Machine-learning estimates, not calculations

Compound  Symmetry  Case  Method  Remark  Result
bixbyite In2O3  Ia-3  Ti on In's site next to interstitial Mn  estimated HSE  shallow levels aren't counted  (+4/+3) level relative to the valence band maximum 1.07 eV
beta-Ga2O3  -  Cd substituting for Ga next to Sn substituting for Ga  ML-predicted HSE  -  binding energy of the complex (Cd_Ga⁺¹ + Sn_Ga⁺¹ -> (Cd_Ga-Sn_Ga)⁺², > 0 is attractive) -0.23 eV
α-quartz GeO2  P3121, no. 152  migration of the Co interstitial, q=+1  estimated r²SCAN  -  migration barrier 0.32 eV
monoclinic HfO2  -  N substituting for O next to interstitial Ni  ML-predicted HSE  shallow levels aren't counted  (+2/+1) level relative to the valence band maximum 1.48 eV
rutile SnO2  P42/mnm, no. 136  C substituting for O next to Nb substituting for Sn  surrogate HSE  -  binding energy of the complex (C_O⁺² + Nb_Sn⁺¹ -> (C_O-Nb_Sn)⁺³, > 0 is attractive) -0.46 eV
4H-SiC  -  Ga substituting for Si next to S substituting for Si  estimated HSE  shallow levels aren't counted  (0/−1) level relative to the valence band maximum 2.75 eV
diamond-cubic Si  Fd-3m, no. 227  migration of the Au interstitial, q=0  ML-HSE  -  migration barrier 0.33 eV
alpha-quartz SiO2  -  Zr substituting for Si next to the Si self-interstitial  surrogate HSE  shallow levels aren't counted  (+1/0) level relative to the valence band maximum 4.45 eV